Neural-network predictions for materials that may not exist

Mg5TiZn6 [Cmmm]; ML-DFT (r2SCAN); ρλ 16.6 ×10⁻¹⁶ Ω m²
Fe₉Pd₂Rh [Pbca]; ML-DFT (r2SCAN); ρλ 11.2 ×10⁻¹⁶ Ω m²
Ba₂Ag₃Ga₅ [Cm]; ML-DFT (r2SCAN); ρλ 22.9 ×10⁻¹⁶ Ω m²
AgAu2Te4 [P2/m]; ML-r2SCAN+rVV10; ρλ 25.8 ×10⁻¹⁶ Ω m²